Rough figures, taken from calculations and perturbed at random.

Checked the approximate r2SCAN meta-GGA CBO (Si$_{0.5}$Ge$_{0.5}$ − Si) for the heterojunction formed by Si$_{0.5}$Ge$_{0.5}$ on (110)-oriented Si (remark: the alloy is an ordered stand-in) and got about 0.0 eV.
Approximate HSE06 hybrid DFT predicts the E$_{m}$ (3D) for interstitial arsenic ($\mathrm{As_{i}}$) diffusion in bixbyite diindium trioxide (Ia$\bar{3}$, net charge +5) (remark: r2SCAN's barrier changed by -0.31 eV from the smaller supercell to the larger, so it may not be converged in the cell's size; In r2SCAN a form with the displaced host atom further from the guest, or the host further rearranged, lies up to 0.2 eV below the lowest compact form) to be 1.0 eV.
If approximate HSE06 hybrid DFT is used for the fluorine-carbon pair ($\mathrm{F_{i}}$–$\mathrm{C_{Si}}$) in 4H-carborundum (remark: the host may rearrange around C_Si–F_i(+1); C_Si–F_i can rearrange into a lower defect), the resulting transition level ε(+/-) measured from the VBM is about 1.5 eV.
The entry for a PaN (110) [Fm$\bar{3}$m]/SrH$_{2}$ (011) [Pnma] stack (remark: this method failed a lab check: a barrier's change between two metals on one substrate) records the approximate r2SCAN+rVV10 with HSE06 band edges n-type SBH as about 0.96 eV.
For the strontium-carbon pair ($\mathrm{Sr_{Hf}}$–$\mathrm{C_{O}}$) in ordered Hf$_{0.5}$Zr$_{0.5}$O$_{2}$ (Pc, ordered mixed crystal), the metastable transition level ε(+/0) measured down from the CBM expected from approximate HSE06 hybrid DFT is 3.2 eV.
In the approximate r2SCAN+rVV10 description of the CoSi$_{2}$ (111)/K (110) interface, the interfacial cleavage energy is 1.31 J/m2.
Approximate HSE06 hybrid DFT predicts the metastable transition level ε(6+/5+) measured from the VBM for the hydrogen-carbon pair ($\mathrm{H_{i}}$–$\mathrm{C_{O}}$) in monoclinic hafnium(IV) oxide (P2$_{1}$/c) (remark: C_O–H_i(+5) may not be converged) to be about 0.3 eV.
For Zr3Au on GaP(110) (remark: this method failed its lab check), the approximate r2SCAN with HSE06 band edges p-type SBH is 1.20 eV.
The approximate r2SCAN meta-GGA result for the energy of segregation to the interface from within Si$_{0.75}$Ge$_{0.25}$ of selenium occupying Ge or Si lattice sites at the interface of Si$_{0.75}$Ge$_{0.25}$ on (110)-oriented silicon (0.6×10¹⁴/cm²) (remark: the alloy is an ordered stand-in) is 0.08 eV.
Approximate HSE06 hybrid DFT predicts the energy of segregation to the interface from within In$_{0.25}$Ga$_{0.75}$As for Zn_Ga or Zn_In at the In$_{0.25}$Ga$_{0.75}$As/GaAs(001) interface (1.56×10¹⁴/cm²) to be 0.03 eV.
System: the vacancy-calcium pair ($\mathrm{V_{Al}}$–$\mathrm{Ca_{La}}$) in rhombohedral perovskite lanthanum aluminium oxide; functional: approximate HSE06 hybrid DFT; metastable transition level ε(2-/3-) measured down from the CBM: 4.09 eV.
We consider diamond (110) covered by VPd$_{3}$ (remark: this method failed its lab check), for which the approximate r2SCAN with HSE06 band edges n-type SBH is 4.24 eV.
For a Σ17(530) copper grain boundary with sulfur replacing the host atom at the compact site, the mean segregation energy ΔE$_{seg}$ per point defect expected from approximate r2SCAN (VASP, on a learned potential's structure, cutoff ev: 450, mesh ang: 32) is about -1.0 eV.
